Machine-learning estimates, not calculations

At the ML-estimated HSE06 level, the nearest-neighbour pair of substitutional Nb on the Hf site and Lu on the Hf sublattice in polar orthorhombic HfO2 (remark: shallow levels aren't counted) shows a transition level above valence band (+1/0) of 0.43 eV.
According to ML-estimated HSE06, the As_In substitutional defect paired with a single O atom replacing P at nearest-neighbour distance in zinc-blende InP (F-43m) has a binding energy (attraction positive) for As_In(0) + O_P(0) → As_In–O_P(0) of 1.18 eV.
At the ML-predicted HSE06 level, a single Si atom replacing Al and the Mn-on-Al substitution side by side in wurtzite AlN (P63mc) shows a fixed-charge binding energy for Mn_Al(0) + Si_Al(+1) → Mn_Al–Si_Al(+1) of 0.13 eV.
According to surrogate r2SCAN, the Co interstitial, q = -1 in Si2N2O (orthorhombic) has a migration enthalpy of 0.62 eV.
According to surrogate HSE06, a single F interstitial and Ge occupying one B site on neighbouring sites in cubic BN has a complex binding energy, Ge_B(+1) + F_i(+1) → Ge_B–F_i(+2) of -0.64 eV.
According to surrogate HSE06, the nearest-neighbour pair of an extra Cr atom between lattice sites and Mn at an interstitial site in silicon has a fixed-charge binding energy (q = +1) of 0.94 eV.
According to ML-r2SCAN, substitutional W on the Ga sublattice diffusing with a Ga vacancy carrying total charge +1 in GaSb (F-43m) (zinc-blende) has a migration barrier of 1.75 eV.
At the ML-predicted HSE06 level, a Cr interstitial next to an extra, interstitial H atom in α-BeO (remark: shallow levels aren't counted) shows a transition level above valence band (+2/+1) of 3.38 eV.
At the estimated HSE06 level, the Cr interstitial in the first coordination shell of the Te_O substitutional defect in α-quartz SiO2 (remark: shallow levels aren't counted) shows a +1/0 level, VBM-referenced of 4.68 eV.
According to estimated r2SCAN, Br_O + V_O complex carrying total charge +3 in quartz-type GeO2 has a migration barrier of 2.72 eV.
At the ML-predicted HSE06 level, a nearest-neighbor pair of a missing sulfur atom and yttrium at a molybdenum site in 2H-MoS2 (P63/mmc) (remark: shallow levels aren't counted) shows a thermodynamic charge transition level (-1/-2) from the valence band of 0.52 eV.
According to ML-predicted r2SCAN, the -2 state of diffusing Ge interstitials in ZnSe (zinc-blende) has an activation energy for migration of 0.95 eV.
At the ML-HSE06 level, a complex of Zr substituting for In and I substituting for O at nearest-neighbour separation in bixbyite In2O3 (Ia-3) shows a binding energy at E_F = mid-gap of -0.42 eV.
According to ML-predicted HSE06, a nearest-neighbor pair of an extra, interstitial fluorine atom and a Be_i interstitial in zinc-blende SiGe (F-43m) (an ordered alloy) has a fixed-charge binding energy for Be_i(0) + F_i(-1) → Be_i–F_i(-1) of 0.41 eV.
According to ML-HSE06, a vacancy of As next to interstitial Co in CuAu-type InGaAs2 (an ordered alloy) has a complex binding energy for total charge +2 of 0.18 eV.
According to surrogate HSE06, Hf_i carrying total charge +2 in GaAs (F-43m) (zinc-blende) has a migration barrier of 1.83 eV.
According to estimated HSE06, the Be-on-Mg substitution immediately neighbouring interstitial Li in rock-salt MgO has an energy released by the reaction Be_Mg(0) + Li_i(+1) → Be_Mg–Li_i(+1) of 0.53 eV.
According to surrogate r2SCAN, Ca on interstitial sites, q = +2 in rhombohedral YOF has a migration barrier of 1.53 eV.
At the ML-estimated HSE06 level, carbon substituting for lanthanum next to substitutional chlorine on the oxygen sublattice in hexagonal La2O3 (remark: shallow levels aren't counted) shows a -4/-5 level below the conduction band minimum of 0.18 eV.
At the estimated HSE06 level, substitutional C on the Zn site and a single Hf atom replacing Zn side by side in wurtzite ZnO (remark: shallow levels aren't counted) shows a +4/+2 level, VBM-referenced of 1.32 eV.
According to estimated HSE06, the nearest-neighbour pair of Zr at a site normally held by Sn and a vacancy on the Sn sublattice in rutile SnO2 (remark: shallow levels aren't counted) has a ε(-1/-3) − E_V of 2.31 eV.
At the estimated r2SCAN level, He migration by the interstitial mechanism in Nb (Im-3m) (bcc) shows a migration energy of 0.11 eV.
According to ML-estimated HSE06, Ge occupying one Al site with Sr on the Al sublattice as its nearest neighbour in theta-Al2O3 (remark: shallow levels aren't counted) has a (0/-2) level measured from the valence band maximum of 5.62 eV.
At the ML-HSE06 level, the B-on-W substitution immediately neighbouring the O-on-S substitution in 2H-WS2 (remark: shallow levels aren't counted) shows a thermodynamic -1/-2 level above the valence band of 0.65 eV.